Learned estimates of DFT results:

compound	space group	system	method	heat-capacity-weighted anharmonic phonon linewidth as a percentage of frequency
Li$_3$Ni(CO$_3$)(PO$_4$)	P2$_1$/m	evaluated at temperature T = 300 K	ML-r2SCAN+U	3.00
RhIrSb$_2$Se$_2$	P2$_1$	evaluated at temperature T = 300 K	ML-DFT-r2SCAN	0.32